Approximate values from a learned model for known or invented materials.

Q: What does ML-HSE06 give for CsAg2PSe3S [Ama2]?
A: The estimated band-gap energy is 1.98 eV.

Q: What does ML-r²SCAN give for amorphous 32.9Ta₂O₅–57.1SiO₂–10La₂O₃ (mol%) (remark: a learned potential made the glass)?
A: The formation energy per atom is -3.06 eV/atom.